compound  space group  method  formation energy with spin-orbit coupling [eV/atom]
Zr2N2O  P63/mmc, #194  ML-r²SCAN  -2.4
ordered Tl2Se0.5Te0.5  C2/m, #12  ML-r²SCAN+rVV10  -0.3